ML-DFT (r2SCAN) gives the (12-32) surface of Ag4TiGe3S8 in R-3m a surface energy γ of 0.27 J/m².
ML-DFT (r2SCAN) gives Fe-doped Al at 850 K a Gibbs energy of GB segregation of -0.34 eV.
ML-r²SCAN+rVV10 predicts that triclinic InGaAsP in P1 has a shear modulus of 40.0 GPa.
ML-r²SCAN+rVV10 predicts that the rhombohedral Nb2As3PN2Cl24(01-12) surface in R-3 has a surface energy γ of 0.14 J/m².
ML-RPBE predicts that the (104) surface of BaSrS2O6 in P-1 has a DFT (RPBE) adsorption energy for O* of 2.29 eV.
ML-r²SCAN+rVV10 gives trigonal MgCa7O8 (magnesium calcium oxide) in P3m1 a total (electronic + ionic) dielectric constant of 12.9.
ML-r²SCAN+rVV10 predicts that HfBPo in P4/nmm has a bulk elastic modulus of 55 GPa.
ML-r²SCAN+rVV10 gives the monoclinic PN9(011) surface in P2_1/c a surface energy γ of 0.12 J/m².
ML-r²SCAN+rVV10 predicts that P4/nmm AgLaOS(001) on R-3c LaAlO3(01-12), fit 3 (remark: this method failed a lab check) has a work of separation W_sep of 1.43 J/m².
ML-DFT (r2SCAN) gives the (01-11) surface of trigonal Ta4Al2C3 (tantalum aluminum carbide) in P-3m1 a surface energy γ of 1.85 J/m².
ML-r²SCAN+rVV10 predicts that amorphous Si63Hf29Al8 oxide (remark: a learned potential made the glass) has a formation energy relative to the pure elements of -3.16 eV per atom.
ML-DFT (r2SCAN) predicts that monoclinic Ba2Be2HfO6 (barium beryllium hafnium oxide) in C2/m (remark: without LO-TO splitting) has a maximum zone-center phonon frequency (no LO-TO splitting) of 966 cm⁻¹.
ML-DFT (r2SCAN) predicts that the (210) surface of cubic Mo3Al2O (molybdenum aluminum oxide) in P4_132 has a vacuum work function of 4.21 eV.
ML-DFT (r2SCAN) gives Sc at infinite dilution in face-centered cubic Zn a ΔH_sol (elemental solute reference) of -1.04 eV.
ML-DFT (r2SCAN) predicts that tetragonal ZrCrB (zirconium chromium boride) in P4/nmm has a shear modulus of 110 GPa.
ML-DFT (r2SCAN) predicts that a neutral silver-site vacancy in monoclinic Ag2Ga2SeS3 in C2 (in the silver-rich limit) has a formation energy of 0.89 eV.
ML-DFT (r2SCAN) gives cubic ScCu7O12 (scandium copper oxide) in Im-3 a bulk elastic modulus of 215 GPa.
ML-r²SCAN+rVV10 with HSE06 band edges gives a cubic PbS (110)/perovskite GdGaO3 (100) stack (remark: 4f levels left out) a valence-band edge of PbS above that of GdGaO3 of 3.08 eV.
ML-r²SCAN with HSE06 band edges gives H-terminated diamond (001) covered by OsO2 (remark: this method failed a lab check) a Schottky barrier height for electrons of 4.91 eV.
ML-r²SCAN+rVV10 predicts that non-crystalline In0.38Si0.35Sn0.27O1.81 (remark: a learned potential made the glass) has a Young's modulus (Y) of 94 GPa.
ML-DFT (r2SCAN) predicts that triclinic Sr2La2MgUAs6 in P-1 has a bulk elastic modulus of 58 GPa.
ML-DFT (r2SCAN) gives orthorhombic Al2GeSe in Pna2_1 a total (electronic + ionic) dielectric constant of 11.9.
ML-DFT (r2SCAN) gives non-crystalline SiPOxNy (Si:P = 63:37, O:N = 94:6) (remark: a learned potential made the glass) a static relative permittivity of 4.32.
ML-r²SCAN with hybrid band edges gives the a-Nd2O3/3C-SiC insulator-semiconductor interface (remark: a learned potential made the glass; this method failed a lab check; 4f levels left out) an electron tunneling barrier of 2.54 eV.
ML-DFT (r2SCAN) gives Zn and Mn on each other's sites in Mn3Zn11 in Cmmm (charge: 0) a swap energy ΔE_swap for two nearby atoms of 0.19 eV.
ML-DD-RSH-CAM with spin-orbit coupling gives tetragonal AgMg2InSe4 (silver magnesium indium selenide) in I-42m an estimated band gap E_g of 2.87 eV.
ML-DFT (r2SCAN) predicts that a neutral oxygen-site vacancy in rhombohedral RhBi3Ru4O14 (rhodium bismuth ruthenium oxide) in R-3m (in the oxygen-rich limit) has a formation energy of 2.58 eV.
ML-HSE06 with spin–orbit coupling gives the In0.4375Al0.5625As0.875P0.125–Al0.875Ga0.125As0.4375Sb0.5625 heterointerface, strained to InP (001) (remark: this method failed a lab check) a conduction-band edge of Al0.875Ga0.125As0.4375Sb0.5625 above that of In0.4375Al0.5625As0.875P0.125 of 0.32 eV.
ML-DFT (r2SCAN) predicts that CrB-type LuGa (remark: without LO-TO splitting) has a maximum zone-center phonon frequency (no LO-TO splitting) of 205 cm⁻¹.
ML-r²SCAN+rVV10 predicts that monoclinic Sn2Te3CSe2O in P2_1 has a bulk elastic modulus of 17.0 GPa.
ML-r²SCAN+rVV10 predicts that monolayer PtTe2 on TiS2 has a work of separation without relaxation of 0.31 J/m².
ML-hybrid DFT (HSE06) gives the (010) surface of orthorhombic Ba2SnS4 (barium tin sulfide) in Pna2_1 (from the bulk band edges) an ionisation energy of 5.60 eV.